Ba2MgB6O12 [R-3], at 300 K by ML-r2SCAN meta-GGA -> constant-volume heat capacity 2.1 MJ/(m³ K)
Cd2H3Br [P-3m1] by ML-r2SCAN shifted to the HSE06 gap -> estimated optical absorption onset relative to Eg 0.90 eV